Machine-learning estimates for known or invented materials (not simulated directly):

Y3Au7Ge4 [Immm]; ML-r²SCAN; predicted band gap: 0.0 eV
Ta₃Hf₅N₁₂ [R3̄]; ML-r²SCAN; predicted band gap: 0.0 eV